These calculated values have been blurred a little, so none is exact

monoclinic HfO2 in P21/c, complex of Nb occupying one Hf site and Al on the Hf sublattice at nearest-neighbour separation
functional: approximate HSE06
neutral-state association energy: 2.96 eV

β-Ga2O3, Ge replacing a Ga atom next to substitutional In on the Ga sublattice
functional: approximate HSE06
neutral binding energy: -0.32 eV